Machine-learning estimates, not calculations

Task: estimate the ML-estimated HSE06 result for the Sn-on-Zr substitution directly beside Ge substituting for Zr in monoclinic ZrO2 (space group P21/c).
Answer: Fermi-level-dependent binding energy at the conduction band's bottom -0.37 eV

Q: What does ML-predicted HSE06 give for the O_S-Ni_i complex in molybdenite (MoS2) (space group P63/mmc)?
A: The binding energy (positive if they attract) (Fermi level at mid-gap) is 0.15 eV.